compound, space group, theory, remark, result
Dy2RuSi2V4, "I4/mmm, tetragonal", ML-r2SCAN, -, shear modulus 56 GPa
"BaSn0.5Ge0.5O3/Ba0.5Pb0.5SnO3, (001) orientation, at the in-plane lattice constant of BaSnO3", -, an ML model of a dielectric-dependent hybrid + spin-orbit coupling, this method failed a lab check, electron barrier from the first layer into the second 1.18 eV